{"formula": "crystalline Nb₃Mo/amorphous HfSiO₄", "xc": "ML-DFT (r2SCAN)", "remark": "a learned potential made the glass", "ideal work of separation with unrelaxed surfaces [J/m^2]": 2.10}
{"formula": "Sc₃Co/amorphous SiO₂", "xc": "ML-DFT (r2SCAN)", "remark": "a learned potential made the glass", "ideal work of separation with unrelaxed surfaces [J/m^2]": 3.21}
{"formula": "largely disordered SrTa/amorphous HfSiO₄", "xc": "ML-DFT (r2SCAN)", "remark": "a learned potential made the glass", "ideal work of separation with unrelaxed surfaces [J/m^2]": 2.99}
{"formula": "crystalline Ti₃MoN₄/amorphous HfO₂", "xc": "ML-DFT (r2SCAN)", "remark": "a learned potential made the glass", "ideal work of separation with unrelaxed surfaces [J/m^2]": 1.86}